Predictions of a model fitted to DFT for known or invented materials (not calculations).

| formula | space group | system | theory | remark | result |
|---|---|---|---|---|---|
| NiAgP2O7 | C2 | - | ML-r2SCAN and HSE06 | - | static dielectric constant κ 11.1 |
| MoAl2O6 | P4_2/mnm | Cl substitutional on O (ClO), under the most favorable growth conditions for the defect | ML-r2SCAN with HSE06 band edges | further charges may be stable | E_form (E_F at midgap) 1.63 eV |
| GaMg2Ge2P5 | C222_1 | - | ML-HSEsol | - | electronic dielectric constant 8.2 |
| amorphous Ti52Sb48 oxynitride with 17% N | - | - | ML-r2SCAN | a learned potential made the glass | E_form -2.02 eV atom⁻¹ |
| Au2Y3Sb2 | Cmmm | (151)-oriented surface | ML-r2SCAN+rVV10 | - | WF 3.84 eV |
| a-SiO2 with a NiW overlayer | - | - | ML-r2SCAN | a learned potential made the glass | unrelaxed interfacial separation energy per unit area 0.99 J m-2 |
| In2O3 | Ia-3 | Cd substitutional on In (CdIn) | an ML model of the study of a defect (r2SCAN, against HSE06's band edges) | further charges may be stable | defect formation energy E_f (E_F at midgap, most favorable chemical potentials) 1.72 eV |
| CH2N4O | P41212 | - | ML-r2SCAN+rVV10 | - | formation energy from the elements -0.08 eV atom⁻¹ |
| ClOH2 | P-1 | (211) surface | ML-r2SCAN+rVV10 | - | surface energy γ 0.22 J m-2 |
| melt-quenched amorphous Ge0.92Sc0.08Ox | - | - | ML-r2SCAN | a learned potential made the glass | low-frequency dielectric constant 6.43 |
| rhombohedral Sb2Te2Se (0001)/monoclinic Al2Ge2O7 (100) junction | - | - | ML-r2SCAN+rVV10 with HSE06 band edges | - | valence-band edge of the film above that of the substrate 4.22 eV |
| CsC3ON3 | P2_1/c | - | ML-r2SCAN | - | formation energy from the elements -0.16 eV atom⁻¹ |